Task: estimate the ML-RPBE result for the (001) surface of Sr2Co3As3 (Immm).
Answer: C adsorption energy (RPBE) 3.48 eV

Q: What does ML-r2SCAN meta-GGA give for the (001) Ag$_{11}$Ru$_{11}$Ga$_{20}$Te$_2$ surface (#115)?
A: The hydrogen adsorption energy calculated with the r²SCAN functional is 0.17 eV.

Task: estimate the ML-RPBE result for the (001) surface of Ti4VC4 (I4/m).
Answer: O adsorption energy (RPBE) -2.16 eV

Task: estimate the ML-r2SCAN meta-GGA result for the (100) TaMn$_3$ surface (#11).
Answer: hydrogen adsorption energy calculated with the r²SCAN functional -0.82 eV

Q: What does ML-r2SCAN meta-GGA give for the (0001) Y$_3$Mg$_2$AgAu$_3$ surface (#155)?
A: The sulfur adsorption energy calculated with the r²SCAN functional is -3.05 eV.

Task: estimate the ML-RPBE result for the (100) MgAl$_2$O$_4$ surface (#227).
Answer: Cl adsorption energy (RPBE) 0.36 eV

Task: estimate the ML-r2SCAN meta-GGA result for the (001) Al$_3$Cu$_3$Pd$_2$Pt surface (#140).
Answer: H$_2$O adsorption energy (r2SCAN) -0.51 eV

Q: What does ML-RPBE give for the (0001) CrFeSbP surface (#147)?
A: The N adsorption energy (RPBE) is 0.16 eV.

Q: What does ML-RPBE give for the (001) Hf$_2$ZrTiN surface (#123)?
A: The N adsorption energy (RPBE) is -3.35 eV.

Task: estimate the ML-RPBE result for the (10$\bar{1}$0) BaPb$_3$ surface (#194).
Answer: H adsorption energy (RPBE) 0.47 eV

Q: What does ML-r2SCAN meta-GGA give for the (31$\bar{1}$) Er$_2$Mo$_2$C$_3$ surface (#12)?
A: The carbon adsorption energy calculated with the r²SCAN functional is 1.87 eV.

Task: estimate the ML-RPBE result for the (133) V$_3$Pd$_{22}$In$_7$ surface (#69).
Answer: O adsorption energy (RPBE) -0.65 eV

Q: What does an ML model of the study of adsorption in HSE06+D4 (starting from r2SCAN's structures) give for the (001) surface of Pb2MgSi2O7 (P-421m)?
A: The energy of adsorption of H$_2$O from the D4-corrected HSE06 hybrid functional is -0.71 eV.

Q: What does ML-r2SCAN meta-GGA give for the (111) Tb$_6$PuSe$_8$ surface (#12)?
A: The hydrogen adsorption energy calculated with the r²SCAN functional is -0.30 eV.

Q: What does ML-RPBE give for the (0001) RhPd$_2$Be$_3$ surface (#164)?
A: The N adsorption energy (RPBE) is 0.27 eV.

Task: estimate the ML-RPBE result for the (1$\bar{1}$1) CaMo$_3$Se$_4$ surface (#2).
Answer: N adsorption energy (RPBE) 1.16 eV